Estimates for ideal, clean interfaces

compound & theory & remark & work of separation [J m⁻²] \\
\hline
orthorhombic Zr$_{3}$AlN (021)/tetragonal FePd (101) & ML-predicted r2SCAN+rVV10 & - & 3.79 \\
rhombohedral RbNdO$_{2}$ (10$\bar{1}$4)/cubic AgCl (110) & ML-predicted r2SCAN+rVV10 & - & 0.94 \\
body-centered cubic Nb (110)/cubic MgAu (111) & ML-predicted r2SCAN+rVV10 & - & 2.92 \\
trigonal SrZn$_{2}$As$_{2}$ (10$\bar{1}$1)/tetragonal ZnCN$_{2}$ (110) & ML-predicted r2SCAN+rVV10 & - & 0.54 \\
Pm-3m TiTc(111) on P-3m1 Ho2O2Se(0001) & ML-predicted r2SCAN+rVV10 & this method failed a lab check: work of separation & 2 \\
Pn-3m SiC2N4(100) on Pnma SrZnO2(101) & ML-predicted r2SCAN+rVV10 & - & 0.8 \\
hexagonal TiB$_{2}$ (0001)/hexagonal Cr$_{2}$AlC (0001) & ML-predicted r2SCAN+rVV10 & - & 5.94 \\
P42/n Zr3Si(100) on I41/a SrZnF4(001) & ML-predicted r2SCAN+rVV10 & this method failed a lab check: work of separation & 1.72 \\
trigonal Sb$_{2}$Te (0001)/monoclinic Nb$_{2}$O$_{5}$ (100) & ML-predicted r2SCAN+rVV10 & this method failed a lab check: work of separation & 0.32 \\
rhombohedral KYS$_{2}$ (0001)/tetragonal LaOF (101) & ML-predicted r2SCAN+rVV10 & - & 0.37 \\
C2/m TaTe2(20-1) on Fm-3m Pt(111) & ML-predicted r2SCAN+rVV10 & - & 1.6 \\
orthorhombic P$_{2}$O$_{5}$ (100)/cubic PbS (110) & ML-predicted r2SCAN+rVV10 & - & 0.21 \\
Fm-3m TbTe(100) on R-3m PdCoO2(0001) & ML-predicted r2SCAN+rVV10 & - & 3.81 \\
hexagonal Ti$_{3}$Se$_{4}$ (10$\bar{1}$0)/tetragonal Ta$_{5}$Si$_{3}$ (101) & ML-predicted r2SCAN+rVV10 & - & 2.33 \\
α-Ta (110)/orthorhombic SrSnO$_{3}$ (001) & ML-predicted r2SCAN+rVV10 & this method failed a lab check: work of separation & 4.17 \\
cubic LaSn$_{3}$ (100)/cubic ZrIr$_{3}$ (100) & ML-predicted r2SCAN+rVV10 & - & 3.89 \\